Machine-learning estimates, not calculations

## orthorhombic BaPd(010)/cubic BP(100) interface
ML-estimated r2SCAN+rVV10 results
remark: this method failed a lab check: work of separation
work of separation: 2.65 J/m²

## RuAl(110)/NiGe(111) interface
ML-estimated r2SCAN+rVV10 results
remark: this method has passed no lab check, and failed one on pairs that react
work of separation: 3.7 J/m²

## monoclinic TaSb$_2$(001)/cubic AlSb(110) interface
ML-estimated r2SCAN+rVV10 results
remark: this method failed a lab check: work of separation
work of separation: 1.62 J/m²

## tetragonal Ti$_5$Se$_4$(110)/tetragonal Sn(110) interface
ML-estimated r2SCAN+rVV10 results
work of separation: 0.88 J/m²